Machine-learning estimates, not calculations

With ML-predicted HSE06, we obtain for the Fe_i-Bi_Si associate in Si an Eb (positive means attraction) for neutral pair from neutral constituents of 0.09 eV.
Calculations on the C_i-Nb_Zr associate in monoclinic O2Zr with estimated HSE06 yield an Eb (positive means attraction) for (Nb_Zr–C_i)′′′ from Nb_Zr′ + C_i′′ of 0.14 eV.
Calculations on the Mn_i-F_i associate in Ge with ML-estimated HSE06 yield an Eb (positive means attraction) for (F_i–Mn_i)^{•} from F_i′ + Mn_i^{••} of 0.94 eV.
With ML-HSE06, we obtain for the V_Sn-Hf_Sn associate in rutile O2Sn (space group No. 136) an Eb (positive means attraction) for (Hf_Sn–V_Sn)^{•} from Hf_Sn^{•} + V_Sn^{×} of 1.76 eV.
With ML-estimated HSE06, we obtain for Al on Ga's site next to As on Ga's site in beta-Ga2O3 (space group C2/m) an Eb (positive means attraction) for (Al_Ga–As_Ga)^{×} from Al_Ga^{×} + As_Ga^{×} of 0 eV.
With ML-predicted HSE06, we obtain for the Cr_i-Sc_C associate in 4H-CSi (space group No. 186) an Eb (positive means attraction) for (Sc_C–Cr_i)^{•••} from Sc_C^{•} + Cr_i^{••} of 0.71 eV.
Calculations on C on N's site next to Ca on B's site in BN (space group F-43m) with ML-HSE06 yield an Eb (positive means attraction) for neutral pair from neutral constituents of 1.48 eV.
Calculations on Hf on Ga's site next to a vacancy of N in wurtzite GaN (space group P63mc) with ML-predicted HSE06 yield an Eb (positive means attraction) for neutral pair from neutral constituents of 1.17 eV.
With estimated HSE06, we obtain for the S_O-Re_Si associate in N2OSi2 (space group No. 36) an Eb (positive means attraction) for (Re_Si–S_O)′′ from Re_Si′′ + S_O^{×} of 1.19 eV.
Calculations on the C_i-Ta_Si associate in β-N4Si3 with ML-predicted HSE06 yield an Eb (positive means attraction) for (Ta_Si–C_i)′ from Ta_Si^{×} + C_i′ of 2.84 eV.
Calculations on a complex of a potassium atom occupying a titanium lattice site and a magnesium atom occupying a strontium lattice site in antiferrodistortive strontium titanium oxide with surrogate HSE06 yield an Eb (positive means attraction) for neutral pair from neutral constituents of 0.81 eV.
With estimated HSE06, we obtain for the Cl_i-Sn_Zn associate in zinc-blende SZn an Eb (positive means attraction) for (Sn_Zn–Cl_i)^{•} from Sn_Zn^{••} + Cl_i′ of 1.2 eV.
With ML-predicted HSE06, we obtain for the V_O-Sn_Si associate in low quartz (O2Si) an Eb (positive means attraction) for (Sn_Si–V_O)^{×} from Sn_Si^{×} + V_O^{×} of 1.89 eV.
With estimated HSE06, we obtain for the Cr_i-Ca_Ge associate in tetragonal GeO2 an Eb (positive means attraction) for (Ca_Ge–Cr_i)′ from Ca_Ge′′ + Cr_i^{•} of 1.35 eV.
Calculations on the W_Hf-S_O associate in ordered Hf0.5Zr0.5O2 (space group No. 7) (alloy with ordered site occupancy) with ML-estimated HSE06 yield an Eb (positive means attraction) for neutral pair from neutral constituents of 0.62 eV.
Calculations on the Co_i-Mg_In associate in GaInO4Zn (space group No. 10) (alloy with ordered site occupancy) with surrogate HSE06 yield an Eb (positive means attraction) for (Mg_In–Co_i)^{•} from Mg_In′ + Co_i^{••} of 1.2 eV.
With ML-predicted HSE06, we obtain for the Ni_La-Cu_La associate in A-type La2O3 an Eb (positive means attraction) for (Cu_La–Ni_La)′′ from Cu_La′ + Ni_La′ of 0.35 eV.
With surrogate HSE06, we obtain for the Mg_Ti-F_O associate in rutile O2Ti an Eb (positive means attraction) for (F_O–Mg_Ti)′′ from F_O^{×} + Mg_Ti′′ of 0.15 eV.
With estimated HSE06, we obtain for the Ni_i-Cl_i associate in bixbyite O3Y2 an Eb (positive means attraction) for neutral pair from neutral constituents of 1.25 eV.
Calculations on the C_Al-Be_Al associate in AlN with ML-predicted HSE06 yield an Eb (positive means attraction) for (Be_Al–C_Al)′′′ from Be_Al′ + C_Al′′ of -0.4 eV.
With estimated HSE06, we obtain for the Mo_In-Mg_In associate in InP an Eb (positive means attraction) for EF at the VBM of 0.71 eV.
With estimated HSE06, we obtain for the Mg_Al-La_Al associate in AlAs an Eb (positive means attraction) for (La_Al–Mg_Al)′ from La_Al^{×} + Mg_Al′ of 0.01 eV.
With ML-estimated HSE06, we obtain for the Be_i-W_Hf associate in HfO4Si (space group No. 141) an Eb (positive means attraction) for neutral pair from neutral constituents of 1.45 eV.
With ML-predicted HSE06, we obtain for the N_O-Hf_Si associate in O4SiZr (space group No. 141) an Eb (positive means attraction) for (Hf_Si–N_O)^{•••••} from Hf_Si^{×} + N_O^{•••••} of 0.68 eV.